A fitted model's guesses:

Compound  Space group  Theory  Electron effective mass [m_e]
C₆H₁₇K₂N₃O₅S₂  P2₁, no. 4  ML-r2SCAN+rVV10  3.6
LiNaMnSi4O10  P-1  ML-r2SCAN+U  0.52
C₁₅H₁₁FO₄  P-1, no. 2  ML-r2SCAN+rVV10  8.2
Ra₂CaNpO₆  Cm, no. 8  ML-r2SCAN+U+rVV10  21.7